Predictions of a model fitted to DFT for possibly hypothetical materials (not calculations).

Formula & Theory & Density [g/cm³] \\
\hline
amorphous Ge14As15Sb10Te61 & an ML model of a learned potential & 5.5 \\